Surrogate-model predictions:

According to ML-r2SCAN+U, monoclinic Ca3Ni3As4O16 (P21/c) has a mh* of 16.7 m0.
According to ML-HSE06 + SOC, rhombohedral Be4CoB (R3m) has a mh* of 0.35 m0.